Surrogate-model predictions

3C-SiC, La substituting Si and migrating via a Si vacancy, q = -2 by surrogate r2SCAN → rate-limiting migration barrier 3.97 eV